crystal  space group  theory  remark  result
Sc6AlCu5O13  P-6m2  ML-r2SCAN+U  -  estimated least direct gap 2.79 eV
C4H11NO2S  Pmn21  ML-r2SCAN with spin–orbit coupling  -  valence spin splitting coefficient α 0.0335 eV Å
Cr4CoCaO8  F-43m  ML-r2SCAN+U  -  highest phonon frequency 684 cm-1
MnB2N8  I41/acd  ML-r2SCAN  -  hole density of states mass 7.2 m_e
Hf3NiO8  C2  ML-r2SCAN+U  -  elastic constant (C44) 93.8 GPa
NdSF(001)/HfSe2(0001)  -  ML-r2SCAN+rVV10 with HSE06 band edges  4f levels left out  conduction offset (film less substrate) -0.02 eV
Fe2BaF7  P-1  ML-r2SCAN+U  -  elastic constant (C66) 29.3 GPa
Ni3Hf4Ge  Pm  ML-r2SCAN  -  Curie Weiss temperature 30 K